Estimates for ideal, clean interfaces

Task: estimate the ML-estimated r²SCAN+rVV10 result for I4/m Ta4N5(001) on Pm-3m Ti3InN(100).
Answer: work of separation 4.06 J/m²

Task: estimate the ML-estimated r²SCAN+rVV10 result for a film of Li(110) [Im-3m] on BaSiO3(001) [P212121] (remark: this method failed a lab check: work of separation).
Answer: work of separation 0.67 J/m²